## RaAu2F8 (#124), at a temperature of 300 K
ML-DFT-r2SCAN results
isotopically pure lattice thermal conductivity: 0.96 W/(m·K)

## Ru (#194), dilute Mo impurity
ML-DFT-r2SCAN results
enthalpy of dissolution of the solute from its elemental form: -0.24 eV

## non-crystalline (SiO2)0.857(Li2O)0.08(B2O3)0.063
ML-r²SCAN+rVV10 results
remark: a learned potential made the glass
energy of formation from the elements: -2.88 eV/atom

## Si3C (#115), paired Si-on-C and C-on-Si antisites, charge: 0
ML-r²SCAN+rVV10 results
formation energy of a pair of neighbouring anti-site defects: -0.11 eV